monoclinic SrLa₅N₆ in C2/m by ML-DFT (r2SCAN) → color coordinate L* 54.8
tetragonal LaIr₂Zn₂ in P4/mmm by ML-DFT (r2SCAN) → color coordinate L* 79.5
tetragonal Ta₂Ni in I4/mmm by ML-DFT (r2SCAN) → color coordinate L* 80.3
tetragonal Ba₄Au₂N in I4/mmm by ML-DFT (r2SCAN) → color coordinate L* 63.5
rhombohedral Pd₈GeBi₃Te₄ in R3̄m by ML-r2SCAN+rVV10 → color coordinate L* 83.0
hexagonal ScV₂B₆ in P6/mmm by ML-DFT (r2SCAN) → color coordinate L* 77.0
ScRh4AlGa2 in P4/mmm by ML-DFT (r2SCAN) → color coordinate L* 73.9
orthorhombic Ta₉Al₈Cu₁₂Ag₄ in Immm by ML-DFT (r2SCAN) → color coordinate L* 79.2
Ca3Ir2Sb4 in C2/m by ML-DFT (r2SCAN) → color coordinate L* 73.2
tetragonal Sr₂PtSbN in P4/mmm by ML-r2SCAN+rVV10 → color coordinate L* 73.1
orthorhombic Ba₂AuGa₃Ge₄ in Pmm2 by ML-DFT (r2SCAN) → color coordinate L* 79.3
tetragonal YRh₂Si₂ in P4/nmm by ML-DFT (r2SCAN) → color coordinate L* 75.7